Ta0.9La0.1O2.4/4H-SiC was studied in ML-r²SCAN with hybrid band edges (remark: a learned potential made the glass; this method failed a lab check), where its conduction-edge offset (Ta0.9La0.1O2.4 relative to 4H-SiC) equals 0.4 eV.